- Tl2SbF7 in P-1: ML-r²SCAN0 (remark: without LO-TO splitting) highest Γ-point phonon frequency 640 cm-1
- Pd<sub>2</sub>AuCs(11-20) surface in R3m, no. 160: ML-r2SCAN meta-GGA surface formation energy 0.63 J/m2